# Output of a DFT surrogate for known or invented materials (not calculations)

When amorphous Sc<sub>21.4</sub>Al<sub>10.2</sub>Ta<sub>6</sub>O<sub>62.4</sub> is calculated with an ML model of a learned potential, the mass density (ρ) is 4.57 g/cm^3.
We ran an ML model of a learned potential on amorphous Si91La9 oxynitride with 18% N and found that its mass density (ρ) is 2.80 g/cm^3.
When amorphous Si<sub>24.1</sub>La<sub>9.9</sub>Mg<sub>1.4</sub>O<sub>64.5</sub> is calculated with an ML model of a learned potential, the mass density (ρ) is 3.50 g/cm^3.
When amorphous Si<sub>22.7</sub>Al<sub>6.7</sub>Y<sub>6</sub>O<sub>64.5</sub> is calculated with an ML model of a learned potential, the mass density (ρ) is 2.79 g/cm^3.
We ran an ML model of a learned potential on amorphous Si<sub>14.6</sub>Ti<sub>13.6</sub>Mg<sub>3.1</sub>Ta<sub>2.7</sub>O<sub>66.1</sub> and found that its mass density (ρ) is 3.42 g/cm^3.
We ran an ML model of a learned potential on amorphous GaGeS (atomic ratio Ga:Ge:S = 11:13:76) and found that its mass density (ρ) is 2.48 g/cm^3.
When amorphous Si<sub>17.3</sub>La<sub>12.5</sub>Ta<sub>4.8</sub>O<sub>65.4</sub> is calculated with an ML model of a learned potential, the mass density (ρ) is 4.67 g/cm^3.
When amorphous Sc62Al38 oxynitride with 37% N is calculated with an ML model of a learned potential, the mass density (ρ) is 3.62 g/cm^3.
When amorphous La44Si28Al19Ta9 oxide is calculated with an ML model of a learned potential, the mass density (ρ) is 4.98 g/cm^3.
When amorphous PbGeSiTe (atomic ratio Pb:Ge:Si:Te = 21:5:15:59) is calculated with an ML model of a learned potential, the mass density (ρ) is 5.20 g/cm^3.
When amorphous Ti64Si27Ta9 oxide is calculated with an ML model of a learned potential, the mass density (ρ) is 3.90 g/cm^3.
We ran an ML model of a learned potential on amorphous GeAsTeS (atomic ratio Ge:As:Te:S = 8:30:58:4) and found that its mass density (ρ) is 5.22 g/cm^3.
When amorphous Sb48Se21As31 is calculated with an ML model of a learned potential, the mass density (ρ) is 5.55 g/cm^3.
When amorphous AsTeSe (atomic ratio As:Te:Se = 17:50:33) is calculated with an ML model of a learned potential, the mass density (ρ) is 5.11 g/cm^3.
We ran an ML model of a learned potential on amorphous Si<sub>27.2</sub>Ta<sub>5.4</sub>Y<sub>3.6</sub>O<sub>44.6</sub>N<sub>19.1</sub> and found that its mass density (ρ) is 3.72 g/cm^3.
We ran an ML model of a learned potential on amorphous Ti<sub>14.1</sub>La<sub>11.3</sub>Si<sub>9.9</sub>O<sub>64.8</sub> and found that its mass density (ρ) is 4.55 g/cm^3.